Estimates, from a fitted model

# ML-estimated band gap [eV]; ML-estimated high-frequency dielectric constant
ZrAg₂MgSe₄ 1.53, 8.0
Rb₆NiMo₂O₁₀ 2.94, 2.9
KNi₂AlBr₂O₃ 3.34, 3.1
Cs₂NaBi₀.₂Sb₀.₈Cl₆ 2.99, 3.2
Rb₃GdCl₆ 5.71, 2.5
K₂SeBr₅.₅₂Cl₀.₄₈ 2.06, 4.5
B₀.₄C₀.₆ (R3̄m) 1.73, 7.6
Tl₆SeBr₄ 1.94, 6.3